GeSn3 in R-3m was studied in ML-r2SCAN+rVV10, where its ΔEf equals 0.1 eV/atom. Within ML-DFT-r2SCAN, SrMn2P2 (strontium manganese phosphide) in Pba2 is found to have a ΔEf of -1.0 eV/atom. CuPtMgS4 (copper platinum magnesium sulfide) in Imma was studied in ML-DFT-r2SCAN, where its ΔEf equals -0.7 eV/atom. Within ML-HSE06+D3, FrRhS2O8 in P-1 is found to have a ΔEf of -1.4 eV/atom. Within ML-DFT-r2SCAN, CrGe11O25 in P1 is found to have a ΔEf of -1.7 eV/atom. Within ML-r2SCAN+rVV10, ErAsSe in Pnma is found to have a ΔEf of -1.7 eV/atom. Within ML-DFT-r2SCAN, intermetallic BaTaCd2 in P4/mmm is found to have a ΔEf of 0.0 eV/atom. Within ML-DFT-r2SCAN, La3Au4Sn2 in C2/m is found to have a ΔEf of -0.9 eV/atom. Within ML-DFT-r2SCAN, YSn22NbO48 (yttrium tin niobium oxide) in Cmm2 is found to have a ΔEf of -2.0 eV/atom. K2GeTe3 in C2/m was studied in ML-r2SCAN+rVV10, where its ΔEf equals -0.7 eV/atom. Within ML-r2SCAN+rVV10, Hf4S5 (hafnium sulfide) in I4/mmm is found to have a ΔEf of -1.6 eV/atom. Within ML-DFT-r2SCAN, Ba2HfZrP4 (barium hafnium zirconium phosphide) in P2/m is found to have a ΔEf of -1.4 eV/atom. Within ML-DFT-r2SCAN, intermetallic Ba15Mg6Ti4Ga45 in Cmce is found to have a ΔEf of -0.5 eV/atom. Within ML-DFT-r2SCAN, Ba2Mg2O2TeSe in P3 is found to have a ΔEf of -2.3 eV/atom. intermetallic RhTaV2 in P4/mmm was studied in ML-DFT-r2SCAN, where its ΔEf equals -0.3 eV/atom. Within ML-DFT-r2SCAN, Gd3Si4B2Ir6 in R3m is found to have a ΔEf of -0.9 eV/atom. NbMoO2 (niobium molybdenum oxide) in Cmc2_1 was studied in ML-DFT-r2SCAN, where its ΔEf equals -1.9 eV/atom. WMo2MnC2 (tungsten molybdenum manganese carbide) in Pc was studied in ML-DFT-r2SCAN, where its ΔEf equals -0.1 eV/atom. Sr8Ca3Mg4CuO20 in C2/m was studied in ML-DFT-r2SCAN, where its ΔEf equals -2.6 eV/atom. Within ML-r2SCAN+rVV10, MgBePbO4 in P4122 is found to have a ΔEf of -2.1 eV/atom. Within ML-DFT-r2SCAN, intermetallic TiAg15 in Pmmm is found to have a ΔEf of 0.1 eV/atom. Within ML-r2SCAN+rVV10, Mn3Te2Br2 in C2/m is found to have a ΔEf of -0.8 eV/atom. Within ML-DFT-r2SCAN, Ca6As3P3Pd4 in Cmcm is found to have a ΔEf of -1.1 eV/atom. Within ML-r2SCAN+rVV10, In2LiK5NHO5 in Cc is found to have a ΔEf of -1.4 eV/atom.